Learned estimates of DFT results for known or invented materials

Calculations on P63/mmc Mg(0001) with a P3121 GaPO4(0001) overlayer with ML-r2SCAN+rVV10 (remark: this method failed a lab check) yield a work of separation of 2.27 J/m².
Calculations on Ba2Ta2O7 (010) [Cmc21] (from the bulk band edges) with ML-DFT-HSE06 yield an ionization potential of 7.71 eV.
With ML-r2SCAN+rVV10, we obtain for ordered Ba0.0625Sr0.1875Ca0.75Se [Pm] an electron effective mass of 0.46 m_e.
Calculations on Hf-Ti-Sn-O glass (cation ratio Hf:Ti:Sn = 52:28:20) with ML-r2SCAN+rVV10 (remark: a learned potential made the glass) yield a Young's modulus of 137 GPa.